Approximate values from a learned model for real and hypothetical materials:

Compound  Space group  Case  Functional  Surface energy σ [J/m^2]
rhombohedral Y<sub>2</sub>GeSe  R-3m  (01-18) facet  ML-r2SCAN meta-GGA  0.78